Formula	Space group	Case	Method	Remark	Result
ordered CuSe0.5S1.5	Cc	Cu vacancy migration, ion charge: 1, path: the easiest	ML-r2SCAN on a learned potential's paths	-	migration barrier 0.69 eV
Zr3Ru4Zn	P21	-	ML-r²SCAN	-	phonon-limited resistivity at 300 K 24.8 μΩ cm
BaIrGa	P4/nmm	(111) surface plane	ML-r²SCAN	-	surface energy 0.64 J/m²
Ir	Fm-3m	Cu as a dilute alloying solute	ML-r²SCAN	-	heat of solution from its element 0.48 eV
TaNbGa	I4/mmm	(001) surface plane	ML-r2SCAN+rVV10	-	work function 4.09 eV
Rb4Cu3Si3O12	P-43n	at 300 K	ML-r²SCAN	-	isotopically pure lattice thermal conductivity 1.32 W/(m K)
La4AgSnO	Cmcm	-	ML-r²SCAN	-	formation energy -1.22 eV per atom
ZrWU	Imma	(011) surface plane	ML-r²SCAN	-	work function 3.08 eV
ZnNb5	P6/mmm	-	ML-r²SCAN	-	mean linear thermal expansion at 300 K 7.4 ppm/K
MgSnGe2O6	Cm	-	ML-r²SCAN	-	hole mass 2.08 m_e
CuS/InAs(100) Schottky junction	-	-	ML-r2SCAN with HSE06 band edges	this method failed a lab check	electron barrier -0.39 eV
Sr3GeTeSe4	Cc	-	ML-r²SCAN	-	electronic permittivity by r2SCAN 5.97